Hf₂B₂C in R3̄m; ML-DFT (PBEsol); resistivity at 300 K: 6 μΩ cm
Mg2Cu2SnGe in I4mm; ML-r2SCAN meta-GGA; resistivity at 300 K: 11 μΩ cm
Y₂Pd₆C in Fm3̄m; ML-r2SCAN meta-GGA; resistivity at 300 K: 41 μΩ cm
NbO-type WN; ML-PBEsol+SOC; resistivity at 300 K: 19 μΩ cm
LaBeGa in P6̄m2; ML-PBEsol+SOC; resistivity at 300 K: 63 μΩ cm
ScTa₂Al₄ in I4/mmm; ML-r2SCAN meta-GGA; resistivity at 300 K: 21 μΩ cm
SmNi2B2O in I4/mmm; ML-r2SCAN meta-GGA; resistivity at 300 K: 28 μΩ cm
Cu₃GaTe₂ in Im3̄; ML-DFT (PBEsol); resistivity at 300 K: 45 μΩ cm
CaErCdIn₄ in I4/mmm; ML-r2SCAN meta-GGA; resistivity at 300 K: 16 μΩ cm
Ca4Pt5P5 in Cmcm; ML-DFT (PBEsol); resistivity at 300 K: 69 μΩ cm
Mg₃MnPt₄ in Pmma; ML-r2SCAN meta-GGA; resistivity at 300 K: 9 μΩ cm
Hf₂S in P3̄m1; ML-PBEsol+SOC; resistivity at 300 K: 24 μΩ cm